These calculated values have been blurred a little, so none is exact.

For a system consisting of LaOBr on HfSSe (remark: this method failed a lab check: barrier for holes), the approximate r2SCAN+rVV10 with HSE06 band edges valence band offset of HfSSe with respect to LaOBr is 1.54 eV.
Approximate r2SCAN+rVV10 with HSE06 band edges predicts the valence band offset of WSi$_2$N$_4$ with respect to WS$_2$ for a bilayer with WS$_2$ on top of WSi$_2$N$_4$ (remark: this method failed a lab check: barrier for holes) to be 0.3 eV.
Approximate r2SCAN+rVV10 with HSE06 band edges | a bilayer with HfSe$_3$ on top of PbI$_2$ (remark: this method failed a lab check: barrier for holes) | valence band offset of PbI$_2$ with respect to HfSe$_3$ | about -0.7 eV
The approximate r2SCAN+rVV10 with HSE06 band edges result for the valence band offset of HfSe$_2$ with respect to WSTe of a bilayer with WSTe on top of HfSe$_2$ (remark: unreliable, as it has next to no gap; this method failed a lab check: barrier for holes) is about -1.3 eV.
With the approximate r2SCAN+rVV10 with HSE06 band edges functional, the valence band offset of WSe$_2$ with respect to PtSeTe for PtSeTe on WSe2 (remark: this method failed a lab check: barrier for holes) works out to about -0.2 eV.
Turning to a bilayer with CdPSe$_3$ on top of WTe$_2$ (remark: this method failed a lab check: barrier for holes), the approximate r2SCAN+rVV10 with HSE06 band edges valence band offset of WTe$_2$ with respect to CdPSe$_3$ amounts to about 1.78 eV.
Note that the approximate r2SCAN+rVV10 with HSE06 band edges valence band offset of CaFI with respect to BN for a bilayer with BN on top of CaFI (remark: this method failed a lab check: barrier for holes) is -0.36 eV.
For a bilayer with phosphorene on top of PdSe$_2$ (remark: this method failed a lab check: barrier for holes), the valence band offset of PdSe$_2$ with respect to phosphorene expected from approximate r2SCAN+rVV10 with HSE06 band edges is about -0.99 eV.
Based on approximate r2SCAN+rVV10 with HSE06 band edges, the valence band offset of GaSe with respect to HfSe$_2$ for a bilayer with HfSe$_2$ on top of GaSe (remark: this method failed a lab check: barrier for holes) is estimated at about -0.26 eV.
The entry for PtSeTe on Mo0.25W0.75S2 (remark: this method failed a lab check: barrier for holes) records the approximate r2SCAN+rVV10 with HSE06 band edges valence band offset of Mo$_{0.25}$W$_{0.75}$S$_2$ with respect to PtSeTe as about -0.98 eV.
